Properties predicted by machine learning for materials that may not exist (not simulated directly)

With ML-r2SCAN meta-GGA, we obtain for CoPt3Al4 [R3] an intraband plasma frequency of 2.9 eV.